Formula	Space group	Case	Method	Result
MgSc2MoO6	P1	-	ML-r2SCAN+U	shear modulus G 79 GPa
Cu<sub>2</sub>GdO<sub>3</sub>	Immm	(105) facet	ML-r2SCAN+rVV10	WF 4.65 eV
KPaSeS2	P4/mmm	-	ML-r2SCAN+rVV10	effective mass of holes 0.49 m₀
RaCr<sub>3</sub>O<sub>8</sub>	C2/m	-	ML-hybrid DFT (HSE06)	high-frequency relative permittivity 3.91